Neural-network predictions for known or invented materials (not calculations)

[an ML model of a dielectric-dependent hybrid with spin–orbit coupling] LaLu0.75Y0.25O3/PbTiO3 on KTaO3(001) (remark: this method failed a lab check): conduction band step from the first layer to the second layer = -3.48 eV
[ML-r2SCAN with HSE06 band edges] TiBeO3 [R-3], antisite Ti on the Be sublattice (remark: further charges may be stable): ε(0/+1) − Ev = 4.24 eV